## ScTi2O4N [Cmcm]
ML-r2SCAN results
estimated E_gap: 2.44 eV

## ZnCo2O4 (zinc cobaltite) [Fd-3m]
ML-r²SCAN+rVV10 results
estimated E_gap: 1.70 eV

## Ni3GaSi5 [Imm2]
ML-PBEsol results
estimated E_gap: 0.00 eV

## Al2RhSe5 [Pm]
ML-r2SCAN results
estimated E_gap: 0.00 eV

## Cs2AgCuCl4 [Fddd]
ML-r²SCAN+D4 results
estimated E_gap: 2.26 eV

## Ca3Ti2InAg15 [P6/mmm]
ML-r2SCAN results
estimated E_gap: 0.00 eV

## Au4Ga3 [P-1]
ML-r2SCAN results
estimated E_gap: 0.00 eV

## BaSr5As4 [C2/m]
ML-r²SCAN+rVV10 results
estimated E_gap: 0.46 eV

## Ti2Nb8Cd2In4C5 [P-1]
ML-r2SCAN results
estimated E_gap: 0.00 eV

## Mg7MnGa8Al8O32 [C2]
ML-PBEsol results
estimated E_gap: 0.97 eV

## Ni3Cd2Sn [Fmm2]
ML-r2SCAN results
estimated E_gap: 0.00 eV

## CsReP4O12·6H2O [C2/c]
ML-r2SCAN results
estimated E_gap: 1.47 eV

## CaAl [Cccm]
ML-r2SCAN results
estimated E_gap: 0.00 eV

## VNiP2 [Pnma]
ML-r2SCAN results
estimated E_gap: 0.00 eV

## In3Ga3WCO13 [Pca21]
ML-r2SCAN results
estimated E_gap: 1.57 eV

## Mg3Ta2N4 [P-3m1]
ML-PBEsol results
estimated E_gap: 0.00 eV